SnTe4Zn2 (space group I-42m, no. 121), at 300 K; ML-r2SCAN+rVV10; isotopically pure κ_ph: 4.5 W m-1 K-1
RaGd4Ag4Sn3S12 (space group Amm2); ML-r2SCAN+rVV10; average lattice thermal conductivity κ_L at 300 K without isotope scattering (Boltzmann transport equation, r2SCAN): 0.78 W m-1 K-1
Mn3Pb2Ra10S15 (space group Pnma, no. 62), at 300 K; ML-r2SCAN+rVV10; isotopically pure κ_ph: 0.85 W m-1 K-1
CaSrY4O8 (space group Pmc21); ML-r²SCAN; average lattice thermal conductivity κ_L at 300 K without isotope scattering (Boltzmann transport equation, r2SCAN): 3.4 W m-1 K-1
Cs2Se (space group Fm-3m, no. 225), at 300 K; ML-r2SCAN+rVV10; isotopically pure κ_ph: 1.47 W m-1 K-1
Na5Sn3Tl (space group P2_1/c, no. 14), temperature: 300; ML-r²SCAN; average lattice thermal conductivity κ_L at 300 K without isotope scattering (Boltzmann transport equation, r2SCAN): 0.44 W m-1 K-1
BiCuNiSe3 (space group P2_12_12_1, no. 19), at 300 K; ML-r²SCAN; isotopically pure κ_ph: 1.45 W m-1 K-1
Cu2FeO4Sc (space group P-3m1, no. 164), at 300 K; ML-r2SCAN+U; isotopically pure κ_ph: 17.9 W m-1 K-1
Be2MgSe3 (space group Cmc2_1, no. 36), temperature: 300; ML-r2SCAN+rVV10; average lattice thermal conductivity κ_L at 300 K without isotope scattering (Boltzmann transport equation, r2SCAN): 23.5 W m-1 K-1
Ba2TeO2 (space group Pm), at 300 K; ML-r²SCAN; isotopically pure κ_ph: 1.32 W m-1 K-1
Sr2ZrTiO6 (space group P4mm); ML-r²SCAN; average lattice thermal conductivity κ_L at 300 K without isotope scattering (Boltzmann transport equation, r2SCAN): 3.5 W m-1 K-1
NbOsSb (space group F-43m, no. 216), temperature: 300; ML-r²SCAN; average lattice thermal conductivity κ_L at 300 K without isotope scattering (Boltzmann transport equation, r2SCAN): 28.4 W m-1 K-1
CoFeO7TiV (space group Imma, no. 74), at 300 K; ML-r²SCAN; isotopically pure κ_ph: 6.3 W m-1 K-1
GdPS (space group Pnma, no. 62); ML-r²SCAN; average lattice thermal conductivity κ_L at 300 K without isotope scattering (Boltzmann transport equation, r2SCAN): 6.4 W m-1 K-1
BiFO4 (space group C2, no. 5), at 300 K; ML-r²SCAN; isotopically pure κ_ph: 1.57 W m-1 K-1
Mg2Fe3P2O11 (space group P3), at 300 K; ML-r2SCAN+U; isotopically pure κ_ph: 3.3 W m-1 K-1
Be4Ce3S14Se2Tl15 (space group C2/m, no. 12), at 300 K; ML-r2SCAN+rVV10; isotopically pure κ_ph: 0.44 W m-1 K-1
Mn2Al10Hg3Se10 (space group P21); ML-r²SCAN; average lattice thermal conductivity κ_L at 300 K without isotope scattering (Boltzmann transport equation, r2SCAN): 1.53 W m-1 K-1
MgS4Sb2 (space group Fd-3m, no. 227), at 300 K; ML-r²SCAN; isotopically pure κ_ph: 2.32 W m-1 K-1
cubic antiperovskite Mg3NP, at 300 K; ML-r²SCAN; isotopically pure κ_ph: 9.9 W m-1 K-1
Bi2STe2 (space group R3m, no. 160), at 300 K; ML-r2SCAN+rVV10; isotopically pure κ_ph: 1.59 W m-1 K-1
K2La4S5Te2 (space group I-42d, no. 122), at 300 K; ML-r²SCAN; isotopically pure κ_ph: 1.45 W m-1 K-1
Ge2Rb2Se5 (space group Pnma, no. 62), at 300 K; ML-r2SCAN+rVV10; isotopically pure κ_ph: 0.42 W m-1 K-1
N2NiO6 (space group C2/c, no. 15), at 300 K; ML-r2SCAN+U; isotopically pure κ_ph: 1.94 W m-1 K-1